ML-DFT (r2SCAN) gives a MgScZn8Rh10(110) slab (P4/mmm) a work function Φ of 4.56 eV.
ML-DFT (LDA) gives the (011) surface of Lu3Sb2Se (Immm) a work function Φ of 3.43 eV.